# A fitted model's guesses for real and hypothetical materials

With ML-r²SCAN+rVV10, we obtain for Cs2SbH in Pnma a conduction-band effective mass of 0.49 m_0.
With ML-r²SCAN+U+rVV10, we obtain for RbNiInCl₆ in P312, no. 149 a conduction-band effective mass of 20.5 m_0.
Calculations on Ca₂Ga₄AgO₈ in I4₁/a, no. 88 with ML-r²SCAN yield a conduction-band effective mass of 1.26 m_0.
Calculations on La₂Cu₂Si₃H₃O₁₀ in P1, no. 1 with ML-r²SCAN+U yield a conduction-band effective mass of 9.8 m_0.
With ML-r²SCAN+rVV10, we obtain for Bi4Se5S in Cm a conduction-band effective mass of 0.232 m_0.
With ML-r²SCAN, we obtain for Na₅VPbC₂O₁₀ in P2₁, no. 4 a conduction-band effective mass of 12.5 m_0.
Calculations on Cs2Tl4O7 in P-31m with ML-r²SCAN yield a conduction-band effective mass of 0.201 m_0.
Calculations on NiU₂O₆ in P321, no. 150 with ML-r²SCAN+U yield a conduction-band effective mass of 15.1 m_0.
Calculations on C₈H₂Mg₂N₁₂O in P2₁/m, no. 11 with ML-r²SCAN+rVV10 yield a conduction-band effective mass of 4.9 m_0.
Calculations on Ba₆As₂Se₈S in P6₃22, no. 182 with ML-r²SCAN+rVV10 yield a conduction-band effective mass of 0.98 m_0.
Calculations on KCo(SeO₄)₂ in C2/m, no. 12 with ML-r²SCAN+U yield a conduction-band effective mass of 5.3 m_0.
Calculations on C₁₁H₁₆BrNO₂ in P1̄, no. 2 with ML-r²SCAN+rVV10 yield a conduction-band effective mass of 7.1 m_0.
With ML-r²SCAN+rVV10, we obtain for RbNaLiI3 in C2/m a conduction-band effective mass of 0.34 m_0.
Calculations on Mg(BF₄)I in C2/m, no. 12 with ML-r²SCAN+rVV10 yield a conduction-band effective mass of 0.90 m_0.
Calculations on CsSmO₂ in Pnnm, no. 58 with ML-r²SCAN+rVV10 yield a conduction-band effective mass of 0.54 m_0.
With ML-r²SCAN, we obtain for TmCuS₂ in P2₁/c, no. 14 a conduction-band effective mass of 0.47 m_0.
With ML-r²SCAN, we obtain for Ca₄Mg₈Hg₃O₁₅ in P2₁/m, no. 11 a conduction-band effective mass of 0.53 m_0.
Calculations on CaCrRuO₆ in P3̄1c, no. 163 with ML-r²SCAN yield a conduction-band effective mass of 4.7 m_0.
Calculations on Zn₇V₃O₁₂(SeO₄)(OH)₃ in P6₃mc, no. 186 with ML-r²SCAN yield a conduction-band effective mass of 8.0 m_0.
Calculations on N₂₂H₂₄O₁₆Y₂ in P1̄, no. 2 with ML-r²SCAN+rVV10 yield a conduction-band effective mass of 13.7 m_0.
With ML-r²SCAN+U, we obtain for Sr2Co9O14 in R-3 a conduction-band effective mass of 4.3 m_0.
With ML-r²SCAN+rVV10, we obtain for ZnP₃Cl₂ in P2, no. 3 a conduction-band effective mass of 1.16 m_0.
Calculations on LiSrSbTe3 in P21/c with ML-r²SCAN yield a conduction-band effective mass of 0.32 m_0.
Calculations on RbNaRuF₆ in P3̄1c, no. 163 with ML-r²SCAN yield a conduction-band effective mass of 48 m_0.
With ML-r²SCAN, we obtain for Th3Sn4Se9S in P21/m a conduction-band effective mass of 0.88 m_0.
Calculations on GaI₂ in R3c, no. 161 with ML-r²SCAN+rVV10 yield a conduction-band effective mass of 1.06 m_0.
With ML-r²SCAN, we obtain for Rb₂NaCo(CN)₆ in P2₁/c, no. 14 a conduction-band effective mass of 36 m_0.
Calculations on La₃Sc₂AlO₉ in P2₁/c, no. 14 with ML-r²SCAN yield a conduction-band effective mass of 2.24 m_0.
With ML-r²SCAN, we obtain for NaMnPb₃F₁₁ in C2/c, no. 15 a conduction-band effective mass of 7.5 m_0.
Calculations on V₃O₂F₅ in Immm, no. 71 with ML-r²SCAN+U yield a conduction-band effective mass of 4.9 m_0.
With ML-r²SCAN+rVV10, we obtain for RbBaCl3 in R3c a conduction-band effective mass of 0.48 m_0.
Calculations on AlO₂ in P4₁2₁2, no. 92 with ML-r²SCAN yield a conduction-band effective mass of 3.7 m_0.